Machine-learning estimates, not calculations

With surrogate HSE06, we obtain for the Re_B–Liᵢ center in cubic boron arsenide (remark: shallow levels aren't counted) a (-/0) defect level above the top of the valence band of 1.8 eV.
With surrogate HSE06, we obtain for the Ag_Si–La_Si center in zirconium silicate in #141 (remark: shallow levels aren't counted) a (2-/-) defect level below the bottom of the conduction band of 4.75 eV.
With ML-HSE06, we obtain for Lu on Hf's site next to Sr on Hf's site in HfO2 in Pca21 an Eb for neutral defects (positive if bound) of 0.54 eV.
Calculations on Cd on Ga's site next to Zn on Ga's site in wurtzite GaN in P63mc with ML-predicted HSE06 yield an Eb for neutral defects (positive if bound) of 0.36 eV.